| crystal | space group | functional | electronic band gap at the r2SCAN level without SOC [eV] |
|---|---|---|---|
| cubic Al3Cs4Ge3H4LaO12 | P-43n | ML-r²SCAN | 4.75 |
| monoclinic AuCs4CuSb2 | C2/m | ML-r²SCAN | 1.26 |
| rhombohedral Br2Mn2S | R3m | ML-r²SCAN | 2.18 |
| tetragonal AuBr5Cs2 | P4122 | ML-r²SCAN | 0.93 |
| KScBa2F8 | P-1 | ML-r²SCAN | 7.06 |
| orthorhombic Cu2O3Si | Cmc21 | ML-r²SCAN | 1.30 |
| Sc2S3 | C2/m | ML-r²SCAN | 1.32 |
| monoclinic CeCl4I2Rb2 | C2/m | ML-r²SCAN | 1.22 |